compound & theory & estimated bandgap of CdSe0.375Te0.625 [eV] \\
\hline
CdSe1−xTex (x = 0.625)–InSb heterointerface, coherently strained to (110)-oriented ZnS & ML-HSE06+SOC & 0.434 \\